Surrogate-model predictions for possibly hypothetical materials (not simulated directly).

Pd4Ir3Pt2 in No. 12 by ML-DFT (r2SCAN) → ε″ (interband, 1 eV) 82
TiIn3NiPt7 in No. 123 by ML-DFT (r2SCAN) → real permittivity ε′ at 633 nm -2.5
Sr14Sn3As12 in No. 146 by ML-r²SCAN+rVV10 → m_e* (∥ ab) 3.4 m_e
SrZn10Rh30 in Amm2 by ML-DFT (r2SCAN) → C33 293 GPa
CsPaN2 in No. 166 by ML-r²SCAN + spin-orbit coupling → magnitude of the conduction-band spin splitting 0.0 meV
LuMn3Co4Ge7 in P63/mmc by ML-DFT (r2SCAN) → transverse sound velocity 3.13 km/s
SrCaPF in No. 129 by ML-r²SCAN+rVV10 shifted to the HSE06 gap → optical birefringence (λ → ∞) 0.119
Ti2Pd9Bi in No. 123 by ML-DFT (r2SCAN) → E_coh with spin-orbit coupling 4.51 eV per atom
Ti2MnGa5 in No. 123 by ML-DFT (r2SCAN) → product of resistivity and electron mean free path along the most favourable axis 16.2 ×10⁻¹⁶ Ω m²
CaFe2(P2O7)2 in C2/c, at 300 K by ML-r²SCAN+U → lattice thermal conductivity 2.42 W/mK
amorphous As36Sb29Te20Se15 by ML-r²SCAN+rVV10 (remark: a learned potential made the glass) → mean number of nearest neighbours 2.7
Y2U2PdPt7Rh in No. 55 by ML-DFT (r2SCAN) → C_abs/V of a small sphere in water (400–700 nm) 12.2 μm²/μm³
amorphous 85.1WO3-14.9Lu2O3 (mol%) by ML-r²SCAN with HSE06's shift (remark: a learned potential made the glass; this method failed a lab check) → n at 633 nm 1.876
Ti5Ga4 in No. 193 by ML-DFT (r2SCAN) → T_lum (film thickness 10 nm) 25.5 %
Ca6Sc2GaCo2 in No. 216 by ML-DFT (r2SCAN) → ρ_0 × λ 42.3 ×10⁻¹⁶ Ω m²
Fr2TlGaF6 in No. 225 by ML-DFT (r2SCAN) → r2SCAN gap without SOC 5.35 eV
ordered MgSi0.25Ge0.75RuRh in No. 88 by ML-DFT (r2SCAN) → ε″ (interband, 0.5 eV) 44.3
BaNd2Se4 in No. 63, at 300 K by ML-DFT (r2SCAN) → lattice thermal conductivity 1.62 W/mK
Mg2RhCuGa in No. 11 by ML-DFT (r2SCAN) → imaginary relative permittivity (2nk) at 633 nm 14.7
Ir2RuCo in No. 123 by ML-DFT (r2SCAN) → density of states at the Fermi level with spin-orbit coupling 0.90 per eV per atom
LiSmGe in No. 189 by ML-DFT (r2SCAN) → solar energy absorption of an opaque layer 52.3 %
CaSn(H2PO2)6 in No. 148 by ML-r²SCAN+rVV10 and r²SCAN → total IR intensity 13375 km/mol
O4Rh2NiZn in No. 187 by ML-r²SCAN+rVV10 → volume 10.5 Å^3/atom
AuCo4Ge6 in No. 121 by ML-DFT (r2SCAN) → C33 291 GPa